## Mn4MoNi [P4/mbm]
ML-r²SCAN results
cohesive energy: 3.84 eV/atom

## Li₂MnPaBi₄ [P2/m, no. 10]
ML-r²SCAN results
cohesive energy: 3.03 eV/atom

## Ba₆Sr₄Al₅In₅ [I4cm, no. 108]
ML-r2SCAN+rVV10 results
cohesive energy: 3.05 eV/atom

## Cu₃Sb₂ [Pnma, no. 62]
ML-r²SCAN results
cohesive energy: 3.30 eV/atom

## TlHgRhBr₆ [P312, no. 149]
ML-r2SCAN+rVV10 results
cohesive energy: 2.57 eV/atom

## Y₃RhIn₃P₂ [P6̄2m, no. 189]
ML-r²SCAN results
cohesive energy: 4.55 eV/atom

## Sr₆Y₃Mg₂₅In₅ [C2/m, no. 12]
ML-r²SCAN results
cohesive energy: 2.16 eV/atom

## SrGdCuTe₂S [Cmcm, no. 63]
ML-r2SCAN+rVV10 results
cohesive energy: 4.66 eV/atom

## Ti₈IrGa₂ [C2/m, no. 12]
ML-r²SCAN results
cohesive energy: 4.98 eV/atom

## Sr₃CrN₄ [Pbca, no. 61]
ML-r²SCAN results
cohesive energy: 4.53 eV/atom

## Zr₂Cr₄Si₃C₃ [C2/c, no. 15]
ML-r²SCAN results
cohesive energy: 5.61 eV/atom

## Ag₈PdS₆ [Pmn2₁, no. 31]
ML-r²SCAN results
cohesive energy: 3.12 eV/atom

## MgRh₆Si₆ [P6/mmm, no. 191]
ML-r²SCAN results
cohesive energy: 5.44 eV/atom

## MgVMoS₄ [Cmcm, no. 63]
ML-r2SCAN+rVV10 results
cohesive energy: 4.74 eV/atom

## Li₂Re₂B₂TeO₁₀ [P2₁/c, no. 14]
ML-r²SCAN results
cohesive energy: 5.62 eV/atom

## ScInAl [P6̄m2, no. 187]
ML-r²SCAN results
cohesive energy: 3.77 eV/atom

## Mg₃Co₄MoW [Pmm2, no. 25]
ML-r²SCAN results
cohesive energy: 4.05 eV/atom

## CuCa₄Ga [Cmmm, no. 65]
ML-r²SCAN results
cohesive energy: 2.67 eV/atom

## LaLi5Se4 [Immm]
ML-r²SCAN results
cohesive energy: 3.82 eV/atom

## Mg₃ScP₃ [I4₁32, no. 214]
ML-r²SCAN results
cohesive energy: 3.76 eV/atom

## Zn7S4 [P-43m]
ML-r²SCAN results
cohesive energy: 2.48 eV/atom

## TaCdGaSb₈Se₁₄ [C2/c, no. 15]
ML-r2SCAN+rVV10 results
cohesive energy: 3.26 eV/atom

## Zn3CoB6Os2C12 [R3]
ML-r²SCAN results
cohesive energy: 6.26 eV/atom

## MnVNiWS₆ [Pmm2, no. 25]
ML-r²SCAN results
cohesive energy: 4.66 eV/atom